compound	space group	system	theory	remark	result
IrO₂(110)–ML GeS interface	-	-	ML-r2SCAN+rVV10	-	unrelaxed work of adhesion 2.8 J m-2
Al4 S7 Sn1	Pc	indium at the tin position	ML-DD-RSH-CAM	further charges may be stable	(+1/0) defect level above the top of the valence band 1.5 eV